BaLaAlGeO6 [P4/nmm] / ML-HSE06 / predicted band-gap energy: 4.6 eV
C13H15FO2 [P-1, No. 2] / ML-HSE06 / predicted band-gap energy: 4.4 eV
Ca2TaNbCd2N6 [C2/m] / ML-HSE06 / predicted band-gap energy: 1.7 eV
praseodymium ruthenium sulfide (PrRu2S5) [Pnma, No. 62] / ML-HSE06 (remark: 4f levels left out) / predicted band-gap energy: 0.8 eV
Nb2SbO6F [Imma, No. 74] / ML-GW (G₀W₀@r2SCAN) / predicted band-gap energy: 3.3 eV
SiGe2Bi4Te10 [Cmcm] / ML-HSE06+D3 / predicted band-gap energy: 0.5 eV
Na2GeS3 [C2/m, No. 12] / ML-HSE06 / predicted band-gap energy: 3.2 eV
ZnGeSb2 [P2_1/m, No. 11] / ML-HSE06 / predicted band-gap energy: 0.0 eV
Sc2ZrGe3 [Cmcm] / ML-HSE06 / predicted band-gap energy: 0.0 eV
Sr3ZnGe2 [P21/c] / ML-HSE06 / predicted band-gap energy: 0.6 eV
ordered OH4Rb0.5K0.5F3 [Fm-3m, No. 225] / ML-DD-r2SCANH with spin-orbit coupling / predicted band-gap energy: 11.3 eV
K10H8IrS6Br5 [P2_1, No. 4] / ML-HSE06+D3 / predicted band-gap energy: 3.4 eV
Bi3SbAs2O12 [Cc] / ML-GW (G₀W₀@r2SCAN) / predicted band-gap energy: 4.7 eV
potassium mercury molybdenum oxide (K4HgMo3O12) [Pbcn, No. 60] / ML-HSE06 / predicted band-gap energy: 4.6 eV
strontium palladium silicide (Sr2PdSi) [R3m, No. 160] / ML-HSE06 / predicted band-gap energy: 0.0 eV
Al2AgPSe2 [P2_1, No. 4] / ML-HSE06 / predicted band-gap energy: 2.6 eV
RbAsO [I4/mmm, No. 139] / ML-HSE06 / predicted band-gap energy: 2.4 eV
ordered Cs2Te1.5Se0.5S [P-1, No. 2] / ML-DD-r2SCANH with spin-orbit coupling / predicted band-gap energy: 2.0 eV
strontium magnesium aluminum nitride (Sr2MgAlN3) [P1, No. 1] / ML-HSE06 / predicted band-gap energy: 2.8 eV
sodium nickel fluoride (NaNiF4) [P2_1/c, No. 14] / ML-HSE06 / predicted band-gap energy: 3.2 eV
barium yttrium platinum selenide (BaY4PtSe4) [P-4m2, No. 115] / ML-HSE06 / predicted band-gap energy: 0.0 eV
SnAlScNa2S6 [P-1, No. 2] / ML-HSE06 / predicted band-gap energy: 2.3 eV
Rh-Ag-Hg-Co compound RhAgHgCo [F-43m, No. 216] / ML-HSE06 / predicted band-gap energy: 0.0 eV
GeV2O6 [P-1, No. 2] / ML-HSE06 / predicted band-gap energy: 2.2 eV